ML estimates.

compound & space group & case & functional & remark & formation energy (EF = Eg/2) [eV] \\
\hline
Sb₂Mo₃S₃O₂₁ & P1̄ & H in an interstitial position, Δμ at the growth limit of lowest defect ΔHf & ML-r2SCAN+rVV10 with HSE06 band edges & further charges may be stable & 0.02 \\
Mg₃O₂S & Cmcm & vacancy on the S sublattice, Δμ at the growth limit of lowest defect ΔHf & ML-r2SCAN with HSE06 band edges & further charges may be stable & 0.79 \\